Rough figures, taken from calculations and perturbed at random.

Using approximate r²SCAN, we find that the trap level Et − Ev (3−/8−) for the Al_Hf–Ti_Hf pair in ferroelectric orthorhombic hafnium dioxide (remark: Al_Hf–Ti_Hf(-8) may not be converged; some electrons of Al_Hf–Ti_Hf(-8) may be the host's own) is 5.10 eV.
Note that the approximate r²SCAN work of separation with slabs frozen at the interface geometry for a GaRe/a-ZrO2 stack (remark: a learned potential made the glass) is 1.13 J/m^2.
The approximate r2SCAN with HSE06 band edges number for the hole barrier height of PdCu3 on AlGaN2(10-10) (remark: this method failed its lab check) is about 2.32 eV.
The approximate r2SCAN (Ansatz, on VASP's structure, k points: 4) result for the electron barrier height shift of B for Si in plane 3 (site 1, with 4 Si as neighbours) at a contact of amorphous Ti0.50Si0.50 on Si, sample 5 is about 0.36 eV.
The approximate HSE functional places the pair binding energy (positive means attraction) for neutral defects for the B_Al–N_i pair in wurtzite aluminium nitride at about 1.62 eV.
